Compound	Space group	Case	Method	Remark	Result
Rb3BaYZrSb4	P1	(231) surface, from the bulk band edges	ML-hybrid DFT (HSE06)	-	ionization energy 3.2 eV
La2 S5 U1(210) surface	Pnma	-	ML-DFT (r2SCAN)	-	surface energy 0.6 J/m2
In0.125Al0.5Ga0.375As/Al0.9375Ga0.0625As on In0.375Al0.625As(001)	-	-	ML-HSE06 with spin–orbit coupling	this method failed a lab check	hole barrier from the first layer into the second 0.2 eV
oxygen in cobalt at 800 K	-	-	ML-DFT (r2SCAN)	-	free energy of segregation to grain boundaries -1.0 eV
LiScRuTe	F-43m, cubic	-	ML-DFT (r2SCAN)	-	mean electron effective mass 0.6 m_e
amorphous As92Ta8 oxynitride with 17% N	-	-	ML-DFT (r2SCAN)	a learned potential made the glass	formation energy -1.7 eV/atom
Zr6Co2N	P21/c	(100) surface	ML-DFT (PBEsol)	-	work function 3.3 eV
MgCN2	R-3m	Co on Mg's site	ML-r²SCAN with HSE06 band edges	further charges may be stable	transition level above valence band (0/-1) 4.0 eV
cubic Al (110) contact on trigonal CaMg$_2$N$_2$ (0001), fit 2	-	-	ML-r²SCAN+rVV10 with HSE06 band edges	this method failed a lab check	electron barrier 1.7 eV
I in Al at 650 K	-	-	ML-DFT (r2SCAN)	-	free energy of segregation to grain boundaries -1.8 eV
hexagonal Be (0001)/cubic TiC (100) stack	-	-	ML-r²SCAN+rVV10	this method failed a lab check	work of separation 2.4 J/m²
rhombohedral KDyS$_2$ (0001)/rhombohedral LiRhO$_2$ (10-14) interface	-	-	ML-r²SCAN+rVV10 with HSE06 band edges	4f levels left out	valence offset (film less substrate) 1.3 eV